Machine-learning estimates, not calculations

Task: estimate the ML-estimated r2SCAN+rVV10 result for hexagonal Ti2AlN(0001) grown on hexagonal YSi2(10-10).
Answer: interfacial work of separation 3.72 J/m^2

Q: What does ML-estimated r2SCAN+rVV10 give for hexagonal ScB2(0001) grown on orthorhombic Ru2Si(100)?
A: The interfacial work of separation is 5.75 J/m^2.